the zirconium cobalt boride ZrCo4B4 (space group P4_2/nmc) was studied in ML-r²SCAN, where its interband ε_2 averaged over 800–2500 nm equals 39.1. Within ML-r²SCAN, Sr12Zn5Cu18Pd (space group P4/mmm) is found to have an interband ε_2 averaged over 800–2500 nm of 35.2. the Mg-Ta-Zn compound Mg3TaZn12 (space group P4/mmm) was studied in ML-r²SCAN, where its interband ε_2 averaged over 800–2500 nm equals 63.6. Within ML-r²SCAN, the barium aluminum germanide Ba3Al2Ge2 (space group Immm) is found to have an interband ε_2 averaged over 800–2500 nm of 9.7. Within ML-r²SCAN, the titanium molybdenum carbide Ti4MoC5 (space group R-3m) is found to have an interband ε_2 averaged over 800–2500 nm of 32.3. Within ML-r²SCAN, the barium molybdenum germanide Ba3Mo2Ge2 (space group Immm) is found to have an interband ε_2 averaged over 800–2500 nm of 15.8. Within ML-r²SCAN, the Ta-Ni-Au compound TaNi2Au2 (space group P-1) is found to have an interband ε_2 averaged over 800–2500 nm of 34.2. Within ML-r²SCAN, Ba2Pd3AuSb4 (space group P-4m2) is found to have an interband ε_2 averaged over 800–2500 nm of 28.7. Within ML-r²SCAN, B4Fe2MgRuW4 (space group P2/m) is found to have an interband ε_2 averaged over 800–2500 nm of 42.6. TaCu6Ga4Al2 (space group Immm) was studied in ML-r²SCAN, where its interband ε_2 averaged over 800–2500 nm equals 37.7. Within ML-r²SCAN, Ca3Ga8P3 (space group Immm) is found to have an interband ε_2 averaged over 800–2500 nm of 32.8. BiSi2Y (space group P4/mmm) was studied in ML-r2SCAN+rVV10, where its interband ε_2 averaged over 800–2500 nm equals 43.2. the chromium aluminum phosphide Cr7AlP2 (space group I4/mmm) was studied in ML-r²SCAN, where its interband ε_2 averaged over 800–2500 nm equals 30.7. the Tm-In-Pt compound Tm6InPt (space group P4/mmm) was studied in ML-r²SCAN, where its interband ε_2 averaged over 800–2500 nm equals 35.5. Within ML-r²SCAN, the titanium rhodium carbide TiRh3C (space group Pm-3m) is found to have an interband ε_2 averaged over 800–2500 nm of 26.4. Within ML-r²SCAN, C3SSc2Sn2 (space group P1) is found to have an interband ε_2 averaged over 800–2500 nm of 9.7.